Approximate values: calculated results with some random noise added.

For the Mg_Ga-C_O complex in monoclinic Ga₂O₃ (remark: the host may rearrange around C_O–Mg_Ga(+3)), the (+2/+3) triple donor level below the conduction band at the approximate DFT-HSE06 level of theory is 1.88 eV.
The approximate DFT-HSE06 prediction for the (-2/-1) double acceptor level below the conduction band of the B_Si-Al_Si complex in 4H-CSi (P6₃mc, No. 186) is 2.23 eV.
The (+2/+3) triple donor level below the conduction band obtained with approximate DFT-HSE06 for the V_O-F_O complex in bixbyite In₂O₃ (Ia3̄, No. 206) is about 0.09 eV.
When the In_Hf-Al_Hf complex in monoclinic HfO₂ (remark: the host may rearrange around Al_Hf–In_Hf(0)) is treated with approximate DFT-HSE06, the (-2/0) transition level below the conduction band is about 3.9 eV.
Result for the Hᵢ-V_Zr complex in m-O₂Zr (remark: the host may rearrange around v_Zr–H_i(0)), approximate DFT-HSE06 level, (-3/0) transition level below the conduction band: 3.54 eV.
We consider Te_P in zincblende GaP (F4̄3m, No. 216) (remark: the host may rearrange around Te_P(-1); at or just beyond a band edge in HSE06), for which the approximate DFT-HSE06 (-1/+1) transition level below the conduction band is about 0.16 eV.
Note on the V_O-N_O complex in α-Al₂O₃ (R3̄c, No. 167): donor ionization energy (0/+1) with approximate DFT-HSE06 is about 3.75 eV.
When C on N's site next to Ca on Al's site in wurtzite AlN (P63mc) is treated with approximate DFT-HSE06, the (-2/-1) double acceptor level below the conduction band is about 2.64 eV.
The approximate DFT-HSE06 number for the (-2/0) transition level below the conduction band of the Hᵢ-La_Hf complex in hafnon (HfO₄Si) is 1.9 eV.
For O_N in h-BN (P6₃/mmc, No. 194), the donor ionization energy (0/+1) at the approximate DFT-HSE06 level of theory is 0.7 eV.
We consider the V_O-N_O complex in zircon-type O₄SiZr, for which the approximate DFT-HSE06 (+2/+3) triple donor level below the conduction band is about 5.63 eV.
Question: For Ti on Hf's site next to a vacancy of Hf in HfO2 (Pca21) (remark: Ti_Hf–v_Hf(-5) may not be converged; Ti_Hf–v_Hf(-6) may not be converged; Ti_Hf–v_Hf can rearrange into a lower defect), what is the (-6/-5) transition level below the conduction band in approximate DFT-HSE06? Answer: 0.0 eV.
Q: What is the approximate DFT-HSE06 (-3/-2) triple acceptor level below the conduction band for the V_W-Re_W complex in tungstenite (S₂W) (P6₃/mmc, No. 194) (remark: Re_W–v_W(-3) may not be converged)? A: 0.03 eV.
If you need the (+1/+2) double donor level below the conduction band for the Y_Hf-Y_Hf complex in HfO₄Zr (Pc, No. 7, an ordered alloy) (remark: the host may rearrange around Y_Hf–Y_Hf(+2); the host may rearrange around Y_Hf–Y_Hf(+1)), approximate DFT-HSE06 gives about 5.06 eV.
Next is the Ge_Si-Be_Si complex in 4H-CSi (P6₃mc, No. 186) (remark: Be_Si–Ge_Si(+1) may not be converged; at or just beyond a band edge in HSE06), where approximate DFT-HSE06 puts the donor ionization energy (0/+1) at about 3.28 eV.
For reference, the approximate DFT-HSE06 donor ionization energy (0/+1) for La_Hf in zircon-type HfO₄Si is 6.80 eV.
For Al on Hf's site next to N on O's site in HfO2 (Pca21), we find the approximate DFT-HSE06 (+1/+3) transition level below the conduction band to be 3.86 eV.
